ML-r2SCAN predicts that Pt<sub>3</sub>PdSn<sub>3</sub>Sm<sub>2</sub> (space group P-3m1, no. 164) has a max. plasma freq. of 5.1 eV. ML-r2SCAN gives Ir<sub>3</sub>V (space group Cmmm, no. 65) a max. plasma freq. of 6.5 eV. ML-r2SCAN gives PdNi<sub>2</sub>Mo (space group Cmcm, no. 63) a max. plasma freq. of 4.2 eV. ML-r2SCAN gives Mg3CuGa3 (space group C2/m) a max. plasma freq. of 6.8 eV. ML-r2SCAN gives Bi<sub>3</sub>Ni<sub>2</sub>Nb<sub>6</sub>Ta<sub>4</sub>Sb<sub>2</sub>C<sub>3</sub> (space group P1, no. 1) a max. plasma freq. of 2.6 eV. ML-r2SCAN predicts that Pt<sub>12</sub>Rh<sub>3</sub>Cr (space group P4/mmm, no. 123) has a max. plasma freq. of 5.9 eV. ML-r2SCAN gives Ga<sub>3</sub>In<sub>4</sub>AuSr<sub>2</sub> (space group P-4m2, no. 115) a max. plasma freq. of 5.1 eV. ML-r2SCAN predicts that USi<sub>4</sub>B<sub>4</sub> (space group I4<sub>1</sub>/acd, no. 142) has a max. plasma freq. of 1.8 eV. ML-r2SCAN gives Zn<sub>2</sub>Co<sub>3</sub> (space group P4<sub>1</sub>2<sub>1</sub>2, no. 92) a max. plasma freq. of 4.4 eV. ML-r2SCAN predicts that SiMoAu<sub>3</sub> (space group P2<sub>1</sub>/m, no. 11) has a max. plasma freq. of 4.4 eV. ML-r2SCAN gives In<sub>2</sub>PdPt<sub>2</sub> (space group P4/mbm, no. 127) a max. plasma freq. of 6.2 eV. ML-r2SCAN gives Pd<sub>2</sub>RhCaSb<sub>2</sub> (space group Pm, no. 6) a max. plasma freq. of 4.7 eV. ML-r2SCAN gives Ti<sub>2</sub>YN<sub>3</sub> (space group P-3m1, no. 164) a max. plasma freq. of 5.1 eV. ML-r2SCAN gives Rh<sub>2</sub>Al<sub>2</sub>Y (space group P4/nmm, no. 129) a max. plasma freq. of 4.6 eV. ML-r2SCAN predicts that Ru<sub>4</sub>Fe<sub>7</sub>Ga<sub>16</sub>Y<sub>2</sub>Ca<sub>2</sub> (space group R3m, no. 160) has a max. plasma freq. of 2.4 eV. ML-r2SCAN gives MnZrP (space group P2<sub>1</sub>/m, no. 11) a max. plasma freq. of 2.3 eV. ML-r2SCAN predicts that PdRhNi<sub>2</sub>Si<sub>2</sub> (space group P4mm, no. 99) has a max. plasma freq. of 4.0 eV. ML-r2SCAN gives Pd<sub>4</sub>Sc<sub>3</sub>Ge<sub>4</sub> (space group C2/m, no. 12) a max. plasma freq. of 3.3 eV. ML-r2SCAN gives Zn<sub>2</sub>AuRh<sub>6</sub> (space group Cmm2, no. 35) a max. plasma freq. of 4.2 eV. ML-r2SCAN predicts that In<sub>4</sub>Ge<sub>2</sub>Pd<sub>5</sub>Pt (space group Cmmm, no. 65) has a max. plasma freq. of 5.5 eV. ML-r2SCAN predicts that AlNb<sub>4</sub>N<sub>2</sub> (space group Cmcm, no. 63) has a max. plasma freq. of 4.3 eV. ML-r2SCAN predicts that Pt<sub>2</sub>CoMo (space group P4/mmm, no. 123) has a max. plasma freq. of 4.8 eV. ML-r2SCAN gives SmEr3Nb3Zn2Ga6 (space group P4bm) a max. plasma freq. of 2.8 eV. ML-r2SCAN gives Ga<sub>9</sub>Zr<sub>2</sub>Bi (space group P4/mmm, no. 123) a max. plasma freq. of 6.0 eV.